A fitted model's guesses for possibly hypothetical materials

Task: estimate the ML-r2SCAN result for orthorhombic PtAlAu (Pmn2_1).
Answer: formation energy from the elements -0.65 eV per atom